# Machine-learning estimates for real and hypothetical materials (not calculations)

At the ML-r2SCAN+U level, CsKPuF6 in P-31c shows a bulk modulus B of 24.9 GPa.